amorphous Si73Ba15P12 oxide was studied in ML-r2SCAN+rVV10 (remark: a learned potential made the glass), where its formation energy equals -3.0 eV atom⁻¹.
Within ML-r²SCAN, tetragonal Be3Ga2SiGe2As8 (space group #82) (temperature: 300) is found to have a lattice contribution to the thermal conductivity at 300 K (directional average, single isotope per element, r2SCAN + BTE) of 43 W/mK.
Within ML-r²SCAN, orthorhombic Ba4Ru3Cu (space group #25) is found to have a plasma energy of 2.3 eV.
the Sc (0001)/ML SnO contact was studied in ML-r2SCAN+rVV10, where its unrelaxed work of separation W_sep equals 1.4 J m-2.
orthorhombic LiZrH3 (space group #63) was studied in ML-r²SCAN, where its bulk elastic modulus equals 80 GPa.
Within ML-r2SCAN+U+rVV10, GeV2I6 (space group P63) is found to have an average electron effective mass of 1.8 mₑ.
Within ML-r2SCAN with HSE06 band edges, CaGe on AlGaN2(10-10) (remark: this method failed a lab check) is found to have an E_c − E_F at the interface of 1.6 eV.
Within ML-r²SCAN, orthorhombic Ba3ScIrZn4 (space group #19) is found to have a formation energy per atom of -0.3 eV atom⁻¹.
rhombohedral Rb4Gd3SbSe8 (space group #166) was studied in ML-r2SCAN+rVV10, where its formation energy per atom equals -1.7 eV atom⁻¹.
Within ML-r2SCAN with hybrid band edges, a Si3Ge channel with an a-Hf0.7Sn0.3O1.71N0.19 dielectric (remark: a learned potential made the glass; this method failed a lab check) is found to have an electron injection barrier of 0.8 eV.
tetragonal Ba3Hf2O5S2 (space group #139) was studied in ML-HSE06 (remark: without LO-TO splitting), where its highest Γ-point phonon frequency equals 725 cm⁻¹.
the CoSi2 (110)/ML α-In2Se3 (tetrahedral In down) contact was studied in ML-r2SCAN+rVV10, where its unrelaxed work of separation W_sep equals 0.8 J m-2.